Estimates, from a fitted model

ML-estimated Debye θ [K]
Ge3La2Mg3O12: 473
Au0.05Pt0.95Te2: 199
MnSb2: 246
Mg2P6Pd7Sr3: 273
Ag0.92C0.08: 200
As6CoFe: 405
LuMgNi4: 343
GaGePt5: 260
In0.8Rh0.2SeI: 139
Al0.3Cd0.7Sb0.45Te0.55: 188
Co3RhSi: 393
Gd5As6Mn2 [R-3m]: 257
Al12Er3Ru4: 407
CoHoS2: 299
As1.8Sn0.2Pd: 285
SrCu2As1.81Sb0.19: 240
SrMg(SiO3)2: 592
Bi2CdMg: 130
Ba0.42Sr0.58Pb3: 130
W2CrSi: 482
Bi2Fe2LaPtZr: 206
Pt2Si2TiZn: 317
EuGa2Pd2: 194
Nb2O: 454
GeSb: 218
InIrNd2O6: 375
Li2Pt3Si: 271
B12Nb: 992
cubic AgTaTiV [#229]: 280
AlRu2S: 398
La3SSb5: 226
monoclinic PPtS3 [#12]: 189